a-Si<sub>18.9</sub>La<sub>11</sub>P<sub>4.5</sub>O<sub>65.6</sub> by ML-r2SCAN with HSE06's shift (remark: a learned potential made the glass; this method failed a lab check) -> estimated Tauc gap 6.64 eV
Rb<sub>2</sub>Se<sub>2</sub> (10-10) in P-62m, No. 189, from the bulk band edges by ML-HSE -> ionization potential 4.05 eV
a-Ta<sub>15.4</sub>Nb<sub>13.1</sub>O<sub>71.4</sub> by ML-r²SCAN (remark: a learned potential made the glass) -> static dielectric constant 21.2
PbSnO<sub>3</sub>/AgNbO<sub>3</sub> interface (substrate: SrTiO<sub>3</sub>(001)) by an ML model of a dielectric-dependent hybrid with spin–orbit coupling (remark: this method failed a lab check) -> electron barrier from the first layer into the second -0.74 eV